Estimates, from a fitted model

For each compound: ML-estimated out-of-plane lattice constant [ångströms]; ML-estimated volume per atom [Å³]; ML-estimated bulk modulus [gigapascals]; ML-estimated Debye temperature Θ_D [K]
tetragonal TmSrCuAlO$_{5}$ (P4mm, tetragonal) = 7.81 11.6 130 472
tetragonal ErSBr (P4/nmm, tetragonal) = 13.10 28 26 187
PrY2ClO4 (P4/mmm) = 10.91 16.6 90 370
rhombohedral Ca$_{0.0122}$Fe$_{0.9878}$CuO$_{2}$ (R$\bar{3}$m, rhombohedral) = 18.38 11.4 150 423
hexagonal MoSe$_{1.53}$S$_{0.47}$ (P6$_{3}$/mmc, hexagonal) = 13.92 19.5 49 267
KNa6TaO6 (R-3m) = 11.64 14.3 59 405
hexagonal Y$_{0.42}$Zr$_{0.58}$ (P6$_{3}$/mmc, hexagonal) = 9.95 27 62 251
hexagonal Sm$_{0.04}$Zr$_{0.96}$ (P6$_{3}$/mmc, hexagonal) = 8.70 24 90 264
hexagonal LaMgGe (P$\bar{6}$2m, hexagonal) = 4.559 25 60 299
NdAl₁.₅Si₀.₅ (I4₁/amd) = 7.81 22 79 387
PbMo0.89W0.11O4 (I41/a) = 12.55 15.0 63 240
LaZr2P0.36Ge1.64 (I4/mmm) = 9.43 22 100 330
tetragonal Ag$_{9}$SmTe$_{6}$ (I4/mcm, tetragonal) = 8.19 25 52 153
hexagonal Ta$_{2}$PbC (P6$_{3}$/mmc, hexagonal) = 13.82 16.0 180 245
rhombohedral Rb$_{4}$BeP$_{2}$ (R$\bar{3}$m, rhombohedral) = 26.97 36 18 166
CeZn4Ga6 (I-42m) = 8.91 17.9 80 317